Estimated by a model fitted to DFT

| Compound | Theory | Remark | Work of separation [J/m²] |
|---|---|---|---|
| In (101) deposited on Mg-terminated MgB2 (0001) (aluminium diboride structure) | ML-estimated r2SCAN+rVV10 | this method has passed no lab check, and failed one on pairs that react | 1.4 |
| Fm-3m Co2MnSn(110) on P4/nmm LaOBr(001) | ML-estimated r2SCAN+rVV10 | this method failed a lab check: work of separation | 0.3 |